Estimated by a model fitted to DFT

Q: What does ML-HSE06 give for the nearest-neighbour configuration of substitutional Nb on the Zr site and W at a site normally held by Zr in monoclinic ZrO2 (P21/c) (remark: shallow levels aren't counted)?
A: The E(-1/-2) − E_VBM is 4.97 eV.

Q: What does ML-HSE06 give for As occupying one O site next to the Cl-on-O substitution in α-Al2O3 (remark: shallow levels aren't counted)?
A: The +2/+1 thermodynamic level (from VBM) is 2.43 eV.

Q: What does ML-HSE06 give for the nearest-neighbour configuration of La occupying one Ge site and Y substituting for Ge in quartz-type GeO2?
A: The binding energy in the neutral charge state is 1.3 eV.

Task: estimate the ML-estimated HSE06 result for a complex of Na on the Zn site and interstitial Be in cubic ZnS.
Answer: association energy for Na_Zn(-1) + Be_i(0) → Na_Zn–Be_i(-1) 0.29 eV

Q: What does ML-estimated HSE06 give for Li at a site normally held by La adjacent to a single O vacancy in hexagonal La2O3?
A: The binding energy, neutral complex from neutral partners is 6.45 eV.

Task: estimate the ML-HSE06 result for C on Ga's site next to interstitial O in wurtzite GaN (P63mc) (remark: shallow levels aren't counted).
Answer: +1/-1 ionization level above the VBM 2.1 eV

Task: estimate the estimated HSE06 result for As on C's site next to Ti on C's site in diamond (C) (remark: shallow levels aren't counted).
Answer: energy of the +2/+1 transition below the conduction band bottom 4.74 eV

Task: estimate the ML-predicted HSE06 result for P on Y's site next to a vacancy of Y in cubic Y2O3.
Answer: binding energy with the Fermi level at mid-gap 2.11 eV

Q: What does ML-predicted HSE06 give for a Mn atom occupying a Ga site paired with a V_Ga vacancy in zinc-blende GaAs (remark: shallow levels aren't counted)?
A: The ε(-1/-2) above the valence band maximum is 0.4 eV.

Q: What does ML-estimated HSE06 give for a complex of a Cu atom at an interstitial site and a Cu_i interstitial in 4H-SiC (remark: shallow levels aren't counted)?
A: The transition level above valence band (+2/0) is 1.98 eV.

Q: What does estimated HSE06 give for substitutional Sc on the Ce site adjacent to the Al_Ce substitutional defect in ceria (CeO2) (Fm-3m)?
A: The energy released by the reaction Al_Ce(+1) + Sc_Ce(0) → Al_Ce–Sc_Ce(+1) is 1.08 eV.

Q: What does ML-estimated HSE06 give for the Ni_In-Zr_In pair in cubic InP (F-43m)?
A: The binding energy evaluated at mid-gap is 0.26 eV.

Task: estimate the ML-HSE06 result for Ge on Mg's site next to Li on Mg's site in periclase (MgO).
Answer: energy gain upon Ge_Mg(-1) + Li_Mg(-1) → Ge_Mg–Li_Mg(-2) -0.23 eV

Q: What does estimated HSE06 give for a complex of a C_i interstitial and interstitial H in sphalerite ZnTe (remark: shallow levels aren't counted)?
A: The (+1/-1) level measured from the valence band maximum is 0.97 eV.

Q: What does estimated r2SCAN give for W_Si + V_Si complex in charge state +1 in Si (diamond-cubic)?
A: The energy barrier for diffusion (excluding formation) is 1.97 eV.

Q: What does ML-predicted HSE06 give for Hf in place of one Sn atom paired with a Te_O substitution in rutile SnO2 (remark: shallow levels aren't counted)?
A: The thermodynamic +4/+2 level above the valence band is 0.74 eV.

Task: estimate the estimated HSE06 result for the nearest-neighbour pair of one Sr atom in place of a host Zr atom and the Sb-on-Zr substitution in Hf0.5Zr0.5O2 in hafnia's polar orthorhombic form, with Hf and Zr in alternate (001) planes.
Answer: binding energy (positive if they attract) (Sb_Zr(+1) + Sr_Zr(-2) → Sb_Zr–Sr_Zr(-1)) 0.48 eV

Task: estimate the ML-estimated HSE06 result for La in place of one Al atom paired with a H_i interstitial in wurtzite AlN.
Answer: binding energy (positive if they attract) (La_Al(0) + H_i(-1) → La_Al–H_i(-1)) 0.34 eV

Task: estimate the ML-predicted HSE06 result for a complex of substitutional S on the Ge sublattice and a Cu_i interstitial in diamond-cubic Ge (Fd-3m).
Answer: neutral binding energy 0.79 eV

Q: What does ML-predicted HSE06 give for Si at a site normally held by B and the Ga_B substitutional defect side by side in BN (F-43m) (remark: shallow levels aren't counted)?
A: The 0/-1 level, VBM-referenced is 5.33 eV.

Task: estimate the ML-estimated r2SCAN result for Zn_Si–V_Si pair in NiSi2 (Fm-3m) (fluorite-type).
Answer: migration enthalpy 1.83 eV

Q: What does estimated HSE06 give for K on Sn's site next to Re on Sn's site in α-SnO (P4/nmm)?
A: The binding energy (positive if they attract) (K_Sn(-1) + Re_Sn(+2) → K_Sn–Re_Sn(+1)) is 0.59 eV.

Task: estimate the ML-estimated HSE06 result for selenium on the oxygen site next to a Cu_i interstitial in HfO2 (Pca21) (remark: shallow levels aren't counted).
Answer: ε(-1/-3) − E_V 5.81 eV

Q: What does surrogate HSE06 give for Se on P's site next to interstitial Ni in zinc-blende GaP?
A: The binding energy (positive if they attract) (Fermi level at the valence band's top) is -0.54 eV.